Estimated by a model fitted to DFT

Compound, Theory, Remark, Work of separation W_sep [J/m2]
Pm-3n V3Ge(110) on F-43m BAs(110), surrogate r2SCAN+rVV10, this method failed a lab check: work of separation, 4.24
I4_1/a SrAu2O4(110) deposited on F-43m AlAs(110), surrogate r2SCAN+rVV10, -, 2.52
Hf(0001) on a rutile-structured TiO2(101) substrate, surrogate r2SCAN+rVV10, this method failed a lab check: a work of adhesion's change between two substrates, 3.04
Pm-3m MgAu(110) on P42/mnm SnO2(101), surrogate r2SCAN+rVV10, this method failed a lab check: work of separation, 2.4
P-6m2 ZrTe(10-11) deposited on P4_2/mnm RuO2(100), surrogate r2SCAN+rVV10, -, 4.68
Pmmn Cu3Sn(100) deposited on P6_3/mmc Nb2AlC(0001), surrogate r2SCAN+rVV10, -, 3.82
Ir(111) on an YAlO3(001) substrate, surrogate r2SCAN+rVV10, this method failed a lab check: a work of adhesion's change between two substrates, 1.59
Pm-3m HoTl(110) deposited on P4/mbm Mo3B2(110), surrogate r2SCAN+rVV10, -, 3.52
I-42d ZnSnP2(101) deposited on Pnnm RuAs2(001), surrogate r2SCAN+rVV10, -, 1.66
P2_1/c Pt5Se4(001) deposited on R-3c LaAlO3(11-20), surrogate r2SCAN+rVV10, this method failed a lab check: work of separation, 0.76
Im-3m Mo(111) deposited on Pm-3m KMgH3(110), surrogate r2SCAN+rVV10, this method failed a lab check: work of separation, 1.81
Fm-3m Rh(111) deposited on P-31c Ti3O(10-10), surrogate r2SCAN+rVV10, -, 5.02
Fm-3m TaC(100) deposited on Imm2 Cu2SnTe3(010), surrogate r2SCAN+rVV10, -, 0.88
Fm-3m Cs2GeF6(111) deposited on R-3m Ca2Pt3O8(0001), surrogate r2SCAN+rVV10, -, 0.91
P42/mnm CrO2(101) on P-6m2 LiPd(10-10), surrogate r2SCAN+rVV10, -, 2.33
Nb(110) on a MoB2(10−14) substrate, surrogate r2SCAN+rVV10, "this method has passed no lab check, and failed one on pairs that react", 5.09